Wherever a method is named below, the value is a machine-learned estimate of what it would give, not a calculation or measurement. Some random noise has been added.

The ML-HSE number for the total complex binding energy (summed formation energies of the neutral constituents minus that of the neutral cluster) of a monovacancy with two Be and two Se substituted in its first shell in diamond cubic Si (Fd-3m) is 8.8 eV.
ML-r2SCAN+rVV10 | scandium(0001) bonded to TaN-terminated ε-Fe2N-type ditantalum nitride (11-21) with F at 9.8 atoms per nm² in between (remark: this method has passed no lab check, and failed one on pairs that react) | relaxed separation work | 2.04 J/m2
Evaluating the separation energy per unit area (after relaxation, impurity kept on the side that minimizes the energy) for tungsten(110) in contact with Ta-terminated tantalum nitride (0001) (tungsten carbide type) across an interface containing 0.71 ML of H (remark: not checked against measurements) with ML-r²SCAN gives 4.00 J/m2.
Going by ML-r²SCAN, the separation energy per unit area (after relaxation, impurity kept on the side that minimizes the energy) for anti-rutile-type dititanium nitride (110) covered first with Cl at an areal density of 4.8 nm^-2 and then with nickel monoaluminide (110) (remark: not checked against measurements) should be 0.06 J/m2.
The ML-r²SCAN data give the work of separation after relaxation for rhodium(111) on wurtzite-type zinc oxide (10-10) with P at an areal density of 10.9 nm^-2 where the two meet (remark: not checked against measurements) as 0.6 J/m2.
Here the association energy (isolated defects minus complex) for neutral pair from neutral constituents for Mn on Ge's site next to vanadium on Ge's site in zinc-blende SiGe (F-43m, an ordered alloy) is given by ML-HSE as 1.5 eV.
Estimated complex binding energy for neutral pair from neutral constituents (> 0 is attractive) for a Zr vacancy neighboring vanadium substituting for Si in zircon (ZrSiO4) (ML-HSE): 4.58 eV.
Evaluating the segregation energy per dopant atom for substitutional In located at the germanium(100)/a-Lu0.8Nb0.2O1.7 boundary (remark: an idealized interface; a learned potential made the glass) with ML-r²SCAN gives -0.6 eV.
The table lists the ML-HSE association energy (neutral pair from neutral constituents, energy cost of separating the pair) for the Co–Au complex (Co$_\text{In}$–Au$_\text{i}$) in zincblende InP (#216) as about 0.71 eV.
